# Output of a DFT surrogate for known or invented materials (not first-principles results)

Compound & Space group & Method & Predicted electronic band gap [eV] \\
\hline
Na$_4$CeNp$_3$S$_8$ & R$\bar{3}$m, No. 166 & ML-HSE06+D3 & 1.5 \\